The numbers that follow are not calculations or measurements: all are machine-learned estimates of what the specified method would give. Some random noise has been added.

Next is the CuAu(101)-on-Hf-ended aluminium diboride-type HfB2(0001) interface carrying S at a coverage of 0.83 ML (remark: not checked against measurements), where ML-predicted r2SCAN puts the relaxed work of separation (impurity left on the energetically preferred surface) at 0.72 J/m2.
The ML-predicted HSE06 data give the neutral-state binding energy for one Al atom in an interstitial position directly beside Na substituting for Si in SiGe (F-43m) as 4.6 eV.
Within the ML-predicted HSE06 approximation, the cluster binding energy (isolated neutral vacancy and dopants minus the neutral cluster) for the Sb2GaV complex in germanium takes the value about 3.3 eV.
ML-predicted HSE06 puts the binding energy (neutral pair relative to its separate neutral parts, positive if bound) for the nearest-neighbour configuration of one Al atom in an interstitial position and Pd at a site normally held by Ge in SiGe at about 2.55 eV.
The predicted pair dissociation energy (energy needed to split the neutral pair into isolated neutral defects) for a substitutional Re atom paired with P at a site normally held by Ge at nearest-neighbour distance in germanium, using ML-predicted HSE06, is about 1.7 eV.
System: an extra C atom between lattice sites at an interface site in the Sc5Si3 (Mn5Si3 type)/SiGe(001) stack (remark: an idealized interface); functional: ML-predicted r2SCAN; interface segregation energy (lowest-energy interface site minus semiconductor bulk site): -2.92 eV.
